Output of a DFT surrogate for possibly hypothetical materials:

Al$_{0.9}$Ba$_{0.1}$O$_{1.45}$ on top of 1L MoS$_2$ was studied in ML-r2SCAN with hybrid band edges (remark: a learned potential made the glass; this method failed a lab check), where its conduction-band offset ΔE$_c$ (insulator minus the semiconductor) equals 2.70 eV.
amorphous Tm0.7P0.3O1.8 on GaN was studied in ML-r2SCAN with hybrid band edges (remark: a learned potential made the glass; this method failed a lab check; 4f levels left out), where its conduction-band offset ΔE$_c$ (insulator minus the semiconductor) equals 2.75 eV.
Within ML-r2SCAN with hybrid band edges, Hf$_2$Y$_2$O$_7$ on top of 4H-SiC (remark: a learned potential made the glass; this method failed a lab check) is found to have a conduction-band offset ΔE$_c$ (insulator minus the semiconductor) of 0.49 eV.
amorphous BaMgO2 on Ge was studied in ML-r2SCAN with hybrid band edges (remark: a learned potential made the glass; this method failed a lab check), where its conduction-band offset ΔE$_c$ (insulator minus the semiconductor) equals 2.27 eV.